ML-r2SCAN+rVV10 with HSE06 band edges gives a gallium-for-antimony substitution (GaSb) in BaAgSb (P6₃/mmc, hexagonal) (in the growth that favours it most) (remark: further charges may be stable) a formation energy for EF in the middle of the band gap of 0.62 eV.